Machine-learning estimates for known or invented materials (not calculations).

We ran ML-r2SCAN on Zr4Cu10PtAu3 in R-3m and found that its reflectivity at 650 nm is 57 %.
We ran ML-r2SCAN on Ga$_{2}$Sn intermetallic in I4/mmm and found that its net magnetic moment μ is 0.00 μ_B/atom.
When NaO$_{8}$RhS$_{2}$ in P-3 is calculated with ML-r2SCAN with spin–orbit coupling, the conduction-band spin-splitting constant α is 0.000 eV Å.
When a monoclinic MoO$_{2}$ (10-1)/cubic InP (110) junction is calculated with ML-r2SCAN+rVV10, the minimum interfacial distance is 2.1 Å.
We ran ML-r2SCAN on Ag$_{2}$IrLiPaPd$_{7}$Sr in I-4m2 and found that its predicted E$_{g}$ (with SOC) is 0.0 eV.
When Bi$_{4}$Cl$_{21}$Hg$_{12}$ScSe$_{6}$ in P-3 is calculated with ML-r2SCAN+rVV10 shifted to the HSE06 gap, the coefficient of direct absorption for 589 nm light is 0 per μm.
We ran ML-r2SCAN on a neutral mercury vacancy defect in La$_{4}$AgHg$_{3}$ intermetallic in Im-3m and found that its M$_{tot}$(with vacancy) − M$_{tot}$(pristine) is 0.00 Bohr magnetons.
We ran ML-r2SCAN on Sn$_{2}$NbRh intermetallic in P4/mmm and found that its ε$_{2}$ at 633 nm is 21.